We used a machine-learned model to estimate what the named method would give for every value below; these are not calculations or measurements. Some random noise has been added.

Result for a film of Ni (111) on Si$_3$N$_4$ (0001) (α-silicon nitride type) with 1.2e15 N atoms per square centimetre at the interface (remark: this method failed its lab check), ML-estimated r²SCAN+rVV10 level, relaxed work of separation: 2.3 J m⁻².
Turning to a layer of Sn (100) on a substrate of α-MoB-structured MoB (110) with an amount of O equivalent to 0.25 ML sandwiched between them (remark: this method has passed no lab check, and failed one on pairs that react), the ML-estimated r²SCAN+rVV10 separation energy per unit area (after relaxation, impurity kept on the side that minimizes the energy) amounts to 1.6 J m⁻².
The ML-estimated HSE06 number for the E_bind (positive = bound) for neutral pair from neutral constituents of a Sb–Co defect pair (Sb_Ca–Co_i) in cubic CaF2 is 1.25 eV.
The work of separation after relaxation obtained with ML-estimated r²SCAN for V (110) on V-terminated 211 MAX-structured V$_2$AlC (0001) with Cl at a dose of 1.1e15 cm^-2 trapped beneath the film (remark: not checked against measurements) is 0.8 J m⁻².
For substitutional vanadium adjacent to substitutional Al in diamond-cubic Ge, the ML-estimated HSE06 binding energy (positive if they attract) (between neutral defects) is about 0.23 eV.
